# Machine-learning estimates

* SmLaPd2 (P4/mmm, no. 123): ML-r²SCAN λ × ρ_0 11 ×10⁻¹⁶ Ω m²
* Sr2RhGa3Si4 (P-4m2, no. 115): ML-r²SCAN λ × ρ_0 20 ×10⁻¹⁶ Ω m²